# Machine-learning estimates for real and hypothetical materials

1. amorphous (SiO2)0.784(ZrO2)0.186(Y2O3)0.031: ML-r2SCAN with HSE06's shift (remark: a learned potential made the glass; this method failed a lab check) RI at 633 nm 1.603
2. Co3Li2O6 [Cc, monoclinic]: ML-r2SCAN+U+rVV10 energy of the lowest non-ferromagnetic order relative to the ferromagnetic state -5 meV per magnetic atom
3. Sn4Zn3RuSr2 [P-4m2, tetragonal]: ML-r²SCAN density ρ 6.67 g/cc
4. ZrNa2TeS2 [C2/m, monoclinic]: ML-r2SCAN shifted to the HSE06 gap birefringence in the long-wavelength limit 0.35